Estimates, from a fitted model

Columns: ML-estimated band gap [electronvolts]; ML-estimated shear modulus G [GPa]; ML-estimated fusion temperature [K]; ML-estimated enthalpy of formation [eV/atom]
Zn0.05Mg1.95GeS4 3.12 29.5 1400 -1.18
Ce0.7Nd0.3SF 1.94 46.8 2000 -3.31
Zn2La6Te5S6 1.52 28.2 1700 -1.91
TlIn0.9Ga0.1Se2 1.47 14.6 1000 -0.57
Fe0.02Cd0.98S 2.49 17.3 1600 -0.77
SrBAs0.9P0.1O5 5.51 49.9 1500 -2.56
GaK3As2 1.12 9.8 970 -0.58
Cd3As0.6P1.4 0.36 23.4 1100 -0.20
Nb3Ca2LiO10 3.77 58 1700 -3.02
Sn4Eu3K3B4S19 1.94 15.2 1000 -1.09
SmRbGeO4 5.22 35.9 1700 -2.76
Y2K2Sb2S9 2.07 15.1 1100 -1.24
Zn0.69Cd0.31S 3.11 26.8 1600 -0.95
PtIn6.8Al1.2O8 (No. 225) 1.57 56 1700 -1.84
Gd1.4Sc0.6Se3 1.02 33.2 1800 -2.03
SrEu6Ga10O25 3.26 75 1900 -2.79
Al2MgSe4 3.46 22.5 1400 -1.24
EuEr4ZrSe3S6 1.41 34.5 1800 -2.17
PClF4 8.18 4.50 210 -2.34
K2BaSi3Se8 2.95 10.7 990 -1.12
Cu2Li4SrAs6O14 2.46 23.4 990 -1.72
Cs2AgBi0.06Sb0.94Cl6 2.69 9.5 760 -1.49
La0.06Ce1.94H8S3O16 4.35 23.3 850 -1.87
B6Te10Pb 1.12 14.5 940 -0.01